Estimates, from a fitted model

For each compound: ML-estimated band gap [eV]; ML-estimated Debye temperature [K]; ML-estimated thermal conductivity [W/(m K)]; ML-estimated formation enthalpy [eV/atom]; ML-estimated bulk modulus [GPa]
KPWO6: 3.69 370 2.51 -2.41 60
RbNiI3: 1.48 120 0.67 -0.86 16
Tl4Mg(SnSe3)2: 1.15 140 0.355 -0.56 25
V0.05Cr0.95Br3: 1.48 170 1.28 -1.02 17
P2H16RuC6Br2: 3.41 240 1.82 -0.16 10
CsPbBr2.3Cl0.7: 2.46 130 0.295 -1.48 16
SiPPt: 0.85 430 16.6 -0.60 180
Mn0.94Zn0.06Pb2O4: 1.69 240 1.29 -1.49 56
NbCu2.85Na0.15Se4: 2.19 220 3.05 -0.60 33
GaVSe4: 1.07 200 1.87 -0.66 27
Fe1.25Cr0.75Se3O12: 2.31 350 3.18 -1.08 51
Sr6Rh4.75Cr0.25O15: 0.68 350 1.97 -2.06 130
Ba4Sb3S8Br: 2.07 210 0.70 -1.45 31
Cs0.32Rb0.68SnI3: 1.48 120 0.302 -0.99 13
Cs2SiAg2S4: 3.25 170 0.451 -0.96 22
MnMgSnSe4: 1.40 220 1.44 -0.84 45
RbZn0.31Cr1.69O6: 2.02 250 1.61 -1.81 24
SnZr0.35Ti0.65Se3: 0.70 200 0.77 -0.96 32
Li2YGa6HSe11: 2.41 230 1.42 -0.97 36
Ca3Cd2(ClO2)2 (I4/mmm, no. 139): 3.72 330 2.95 -2.47 75
Ba5Zr1.2Ti0.8P6: 0.78 250 1.10 -1.28 45
BaAlBrO2 (Cmcm, no. 63): 5.87 270 1.94 -3.14 51
SnGe2Se3.84Te0.16 (R-3m, no. 166): 1.14 180 0.62 -0.34 30
KLi3Sb2: 0.80 230 2.33 -0.62 23